Estimated by a model fitted to DFT

{"compound": "SiO2", "space_group": "P3221", "system": "N migration by the interstitial mechanism, α-quartz, charge +3", "method": "ML-estimated HSE06", "migration energy [eV]": 1.31}
{"compound": "NiSi", "system": "Hf_Si-V_Si pair, orthorhombic", "method": "estimated r2SCAN", "kinetic barrier to long-range diffusion [eV]": 1.93}
{"compound": "Sc2O3", "system": "As interstitial [+3], bixbyite", "method": "estimated r2SCAN", "long-range migration barrier [eV]": 1.95}
{"compound": "Ir", "space_group": "Fm-3m", "system": "Zn hopping via vacancies, fcc, on Ir's site, paired with a vacancy of Ir", "method": "ML-predicted r2SCAN", "activation energy for migration [eV]": 2.33}
{"compound": "Si2N2O", "space_group": "Cmc21", "system": "Ti_i [0], orthorhombic", "method": "ML-r2SCAN", "migration barrier [eV]": 0.72}
{"compound": "In2O3", "space_group": "Ia-3", "system": "Ti_int in the +2 charge state, bixbyite", "method": "ML-estimated r2SCAN", "migration energy [eV]": 1.66}
{"compound": "Cu2O", "space_group": "Pn-3m", "system": "Au_int in charge state +1, cuprite", "method": "surrogate r2SCAN", "migration barrier [eV]": 0.48}
{"compound": "ZnSe", "system": "-2 state of Hf(Zn) diffusing via V(Zn), zinc-blende", "method": "surrogate r2SCAN", "migration barrier [eV]": 1.65}
{"compound": "zinc-blende GaP", "system": "O_P–V_P complex in the +2 charge state", "method": "ML-estimated r2SCAN", "migration enthalpy [eV]": 2.55}
{"compound": "BeO", "space_group": "P63mc", "system": "Cl hopping via vacancies, wurtzite, on O's site, paired with a vacancy of O, charge +3", "method": "ML-estimated r2SCAN", "activation energy for migration [eV]": 2.62}
{"compound": "ZnTe", "system": "Te-site C with an adjacent Te vacancy in charge state 0, zinc-blende", "method": "surrogate r2SCAN", "hopping barrier for long-range diffusion [eV]": 1.91}
{"compound": "4H-SiC", "system": "Sn substituting C and migrating via a C vacancy [-1]", "method": "ML-r2SCAN", "migration energy [eV]": 4.83}
{"compound": "orthorhombic YF3", "system": "Au interstitial in charge state -1", "method": "ML-predicted r2SCAN", "diffusion barrier [eV]": 1}
{"compound": "rock-salt TiN", "system": "Sc substituting N and migrating via a N vacancy", "method": "surrogate r2SCAN", "migration enthalpy [eV]": 4.14}
{"compound": "Al2O3", "space_group": "R-3c", "system": "migration of interstitial W, corundum, charge +4", "method": "surrogate r2SCAN", "activation energy for migration [eV]": 4.03}
{"compound": "GeO2", "system": "Pt_i with charge 0, rutile", "method": "ML-predicted r2SCAN", "hopping barrier for long-range diffusion [eV]": 0.8}
{"compound": "C", "space_group": "Fd-3m", "system": "migration of interstitial Fe, diamond-cubic, charge +1", "method": "ML-r2SCAN", "diffusion barrier [eV]": 0.98}
{"compound": "TiO2", "space_group": "I41/amd", "system": "diffusing Sn interstitials in the 0 charge state, anatase", "method": "estimated r2SCAN", "rate-limiting migration barrier [eV]": 1.02}
{"compound": "LaAlO3", "space_group": "R-3c", "system": "interstitial Ca diffusion, rhombohedral, charge +2", "method": "ML-estimated r2SCAN", "migration enthalpy [eV]": 1.51}
{"compound": "TaN", "space_group": "P-6m2", "system": "F_Ta with a neighbouring V_Ta, WC-type", "method": "ML-r2SCAN", "migration enthalpy [eV]": 3.87}
{"compound": "HfSiO4", "space_group": "I41/amd", "system": "Te_O bound to a nearest-neighbour O vacancy with charge 0, zircon-type", "method": "ML-predicted r2SCAN", "migration barrier [eV]": 4.33}
{"compound": "ZrO2", "space_group": "P42/nmc", "system": "vacancy-mediated S_O (V_O partner) in the +2 charge state, tetragonal", "method": "ML-HSE06", "kinetic barrier to long-range diffusion [eV]": 1.49}
{"compound": "rhombohedral YOF", "system": "interstitially diffusing Cr carrying total charge +1", "method": "ML-r2SCAN", "energy barrier for diffusion (excluding formation) [eV]": 2.03}
{"compound": "InGaAs2", "space_group": "P-4m2", "system": "Pt_int in charge state 0, ordered zinc-blende", "method": "ML-predicted r2SCAN", "migration barrier [eV]": 0.52}
{"compound": "MoS2", "space_group": "P63/mmc", "system": "Re interstitial in the 0 charge state, bulk 2H", "method": "estimated HSE06", "hopping barrier for long-range diffusion [eV]": 1.37}
{"compound": "SiGe", "system": "Cr interstitial carrying total charge 0, ordered zinc-blende", "method": "ML-r2SCAN", "migration barrier [eV]": 0.78}
{"compound": "AlN", "system": "+2 state of the Co interstitial, wurtzite", "method": "ML-estimated r2SCAN", "long-range migration barrier [eV]": 1.6}
{"compound": "MgO", "space_group": "Fm-3m", "system": "nitrogen migration by the interstitial mechanism, rock-salt, charge +3", "method": "ML-estimated r2SCAN", "migration energy [eV]": 1.42}
{"compound": "HfZrO4", "space_group": "Pc", "system": "Ta_i, q = +1, ordered ferroelectric", "method": "estimated r2SCAN", "migration barrier [eV]": 2.01}
{"compound": "germanium", "system": "+1 state of Ge-site Ti with an adjacent Ge vacancy", "method": "surrogate HSE06", "activation energy for migration [eV]": 1.54}